Neural-network predictions (not calculations)

Y4Ge2WO13 [Pnnm], pair of Y_Ge and Ge_Y antisite defects, charge: 0 by ML-DFT-r2SCAN => energy to exchange two nearby atoms 2.82 eV